At the ML-r2SCAN with HSE06 band edges level, Ba on the Ca site in Ba2 Ca1 Ga4 O8 (C2/m) (remark: further charges may be stable) shows a trap level Et − Ev (0/+) of 0.60 eV.
According to ML-DD-RSH-CAM, Ni on V's site in SrVO2(SeO3)F (Pbca) (remark: further charges may be stable) has a trap level Et − Ev (0/+) of 2.27 eV.
At the ML-r2SCAN+rVV10 level, TeSe₉ glass (remark: a learned potential made the glass) shows an elastic modulus of 12.4 GPa.
At the ML-r²SCAN level, AgSbTeO6 (P-31c) shows an effective mass of holes of 2.04 m0.
According to ML-r²SCAN, F2 La1 Nd1 O2 (P6₃/mmc) has an E_form of -3.92 eV atom⁻¹.
According to ML-r²SCAN, non-crystalline Fe₈CrB (remark: a learned potential made the glass) has a mass per unit volume of 7.39 g/cc.
According to ML-r2SCAN+rVV10 with HSE06 band edges, a H interstitial defect in Al2 O11 Si4 (P1̄) (growth conditions giving the lowest defect formation energy) (remark: further charges may be stable) has a ΔHf (EF = E_VBM + Eg/2) of 1.23 eV.
According to ML-r²SCAN, a (311̄) slab of Ga4 O1 (C2/m) has a surface energy σ of 0.51 J/m².
At the ML-HSE06 level, AsTe₃ glass (remark: a learned potential made the glass) shows a predicted band gap Eg excluding band-tail states of 1.21 eV.
At the ML-r2SCAN with HSE06 band edges level, substitutional K on the Ba site in Ba1 Ga2 Ge2 O8 (P2₁/c) (growth conditions giving the lowest defect formation energy) (remark: further charges may be stable) shows a ΔHf (EF = E_VBM + Eg/2) of 0.98 eV.
At the ML-r²SCAN level, amorphous Al50Co32Ti18 oxide (remark: a learned potential made the glass) shows a static relative permittivity of 12.8.
According to ML-r²SCAN, an amorphous SiO₂–HfO₂ dielectric stack incorporating a layer of Ag–Mg–O with cation fractions of 75% Ag and 25% Mg (remark: a learned potential made the glass; this method failed a lab check; the HfO2 is largely crystalline) has a threshold voltage shift of -0.859 V.
At the ML-HSE06+SOC level, In0.25Al0.625Ga0.125N/Mg0.25Zn0.75O on GaN(0001) (remark: this method failed a lab check) shows a barrier height for holes going from In₀.₂₅Al₀.₆₂₅Ga₀.₁₂₅N to Mg₀.₂₅Zn₀.₇₅O of -0.02 eV.
At the ML-r²SCAN level, H1 Mg1 P1 Sr1 (P4/nmm) shows a G-modulus of 33.0 GPa.
According to ML-r2SCAN+rVV10, Cl6 Cs1 Na1 Tc1 (P3̄1c) has a predicted VBM–CBM gap of 2.16 eV.
According to ML-r2SCAN+rVV10, Hg and Zn on each other's sites in ZnHg3S4 (P-43m) (charge: 0) has a formation energy of a close antisite pair of 0.02 eV.
At the ML-HSE06 level, Pd1 Pt1 Sb6 (Pn3̄) shows a predicted VBM–CBM gap of 0.00 eV.
At the ML-r²SCAN level, crystalline Ag3Ti on amorphous HfO2 with 4.5 O/nm² between them (remark: a learned potential made the glass) shows an unrelaxed Wad of 3.56 J/m².
According to ML-r²SCAN, C3 Cr2 Nb2 (R3̄m) has an orientation-averaged linear expansion coefficient α(300 K) of 5.7 ppm/K.
According to ML-r2SCAN+rVV10, a neutral missing Si atom in Ca2 S9 Si2 Sn2 (P4̄2₁m) (Si-rich limit) has an E_f of 3.11 eV.
At the ML-r2SCAN+rVV10 level, Zn–Si–Sn–O glass (38.9 at.% Zn, 3.7 at.% Si, 3.7 at.% Sn and 53.7 at.% O) (remark: a learned potential made the glass) shows an elastic modulus of 94 GPa.
According to ML-r²SCAN, AcFeZrO5 (C2/c) has an effective mass of holes of 4.1 m0.
According to ML-r²SCAN, diamond(001) contacted by CoAl has a γ_int of 4.06 J/m².
At the ML-r²SCAN level, Cu11 Mg1 Ni2 Y2 (Im3̄m) shows an electron-phonon resistivity at 300 K of 14.0 μΩ·cm.
At the ML-r²SCAN level, AlN(0001) contacted by V₂Ga₅ shows a γ_int of 1.95 J/m².
At the ML-GGA-PBEsol level, Fe1 Gd1 Ge1 H1 (P4/nmm) shows a compression modulus of 106 GPa.
According to ML-r²SCAN, a (210) slab of Be4 Pd1 Pt1 (F4̄3m) has a workfunction of 4.63 eV.
At the ML-HSE06 level, a (102) slab of Ag1 F6 V1 (P4₂/mcm) (from the bulk band edges) shows a valence band maximum below the vacuum level of 9.06 eV.
According to ML-r2SCAN+rVV10, two-layer Mo₂S (remark: this method failed a lab check) has a separation work of 0.448 J/m².
At the ML-r2SCAN+rVV10 level, a (110) slab of BeSe (beryllium selenide) (F4̄3m) shows a surface energy σ of 0.72 J/m².
According to ML-r²SCAN, Au2 La3 Zn9 (Immm) has an ωp of 3.43 eV.
According to an ML model of a dielectric-dependent hybrid+SOC, the PbZrₓTi₁₋ₓO₃ (x = 0.75)–BaₓSr₁₋ₓZrO₃ (x = 0.5) heterointerface (substrate: BaSn₀.₅Ti₀.₅O₃(001)) (remark: this method failed a lab check) has a barrier height for electrons going from PbZr₀.₇₅Ti₀.₂₅O₃ to Ba₀.₅Sr₀.₅ZrO₃ of 1.07 eV.